ML estimates (not calculations).

1. a-Nb–Ge–O (19.3 at.% Nb, 10.8 at.% Ge and 69.9 at.% O): ML-r²SCAN (remark: a learned potential made the glass) static dielectric constant 14.0